According to ML-HSE06 hybrid DFT, Tl₂BeCdF₆ (I4/mmm, #139) has a predicted electronic band gap of 5.3 eV.

At the ML-HSE06 hybrid DFT level, FrRbTl₂Br₁₂ (P3, #143) shows a predicted electronic band gap of 2.3 eV.

According to ML-HSE06 hybrid DFT, Ba₂Sr₃Ca₃Mg₄Cr₄O₂₄ (Im3̄, #204) has a predicted electronic band gap of 2.0 eV.

According to ML-HSE06 hybrid DFT, COBa (P3m1) has a predicted electronic band gap of 3.1 eV.

At the ML-HSE06 hybrid DFT level, Dy₃Pt₂Ga₉ (Immm, #71) (remark: 4f levels left out) shows a predicted electronic band gap of 0.0 eV.

According to ML-HSE06 hybrid DFT, YAl₃C₃ (P6₃/mmc, #194) has a predicted electronic band gap of 0.6 eV.

According to ML-HSE06 hybrid DFT, Zn2InGaO5 (Cm) has a predicted electronic band gap of 2.8 eV.

At the ML-HSE06 hybrid DFT level, Mg₂Sn₃Te₄S (P1, #1) shows a predicted electronic band gap of 1.0 eV.

According to ML-HSE06 hybrid DFT, CsRb4SnP3 (C2/m) has a predicted electronic band gap of 1.4 eV.

According to ML-HSE06 hybrid DFT, Ti₂Cu₃Ni₃Te₃S₄ (Pca2₁, #29) has a predicted electronic band gap of 0.0 eV.

According to ML-HSE06 hybrid DFT, La8Pd8Se5S15 (P1) has a predicted electronic band gap of 1.3 eV.

According to ML-HSE06 hybrid DFT, Mg3MnO4 (Pmmm) has a predicted electronic band gap of 3.9 eV.

According to ML-HSE06 with spin-orbit coupling, Ba₄LaYSnGeN₂ (I4/mmm, #139) has a predicted electronic band gap of 0.0 eV.

According to ML-HSE06 hybrid DFT, Sr2SmCu2GaO7 (Ima2) (remark: 4f levels left out) has a predicted electronic band gap of 2.8 eV.

At the ML-HSEsol level, SrAg₁₅ZnGa₈Al₇S₃₂ (P4̄, #81) shows a predicted electronic band gap of 2.6 eV.

At the ML-HSE06 hybrid DFT level, SbHS₂ (R3m, #160) shows a predicted electronic band gap of 2.2 eV.

According to ML-DD-RSH-CAM with spin-orbit coupling, Zn₄Ga₃Sc₅O₁₆ (R32, #155) has a predicted electronic band gap of 6.1 eV.

According to ML-HSE06 hybrid DFT, Nd2O2Te (I4/mmm) (remark: 4f levels left out) has a predicted electronic band gap of 2.3 eV.

According to ML-DD-RSH-CAM with spin-orbit coupling, AgGa₃As₂Se₂ (P4̄m2, #115) has a predicted electronic band gap of 1.2 eV.

At the ML-HSE06 hybrid DFT level, Si2S3Cl2 (C2/m) shows a predicted electronic band gap of 4.4 eV.

According to ML-HSE06 hybrid DFT, Gd₅CoSb₂ (Pnma, #62) has a predicted electronic band gap of 0.0 eV.

At the ML-HSE06 hybrid DFT level, RbBa2Li3Mo4O16 (C2/c) shows a predicted electronic band gap of 5.8 eV.

At the ML-HSE06 hybrid DFT level, BaAuSe3 (P21/m) shows a predicted electronic band gap of 0.0 eV.

At the ML-HSE06 hybrid DFT level, RaPbSi₂S₆ (P2, #3) shows a predicted electronic band gap of 3.4 eV.

At the ML-HSE06 hybrid DFT level, C₈H₉Cl₂NbO₄ (P1̄, #2) shows a predicted electronic band gap of 3.3 eV.

According to ML-HSE06 hybrid DFT, MgTeBr (P2/m, #10) has a predicted electronic band gap of 1.2 eV.

At the ML-HSE06+D3 level, C₁₅PN₁₆ (C2/m, #12) shows a predicted electronic band gap of 0.4 eV.

According to ML-HSE06 hybrid DFT, CsLi₄NbO₅ (P1̄, #2) has a predicted electronic band gap of 5.6 eV.

At the ML-HSE06 hybrid DFT level, Mg₃Na₂Te₄ (I4₁/amd, #141) shows a predicted electronic band gap of 2.9 eV.

At the ML-HSE06 hybrid DFT level, MgYTeO₆ (P3̄1c, #163) shows a predicted electronic band gap of 0.0 eV.

According to ML-GW (G0W0 from r²SCAN), Be₆LuPO₄N₄ (Pmn2₁, #31) has a predicted electronic band gap of 6.3 eV.

At the ML-HSE06 hybrid DFT level, LaTiTaO₆ (C2, #5) shows a predicted electronic band gap of 5.2 eV.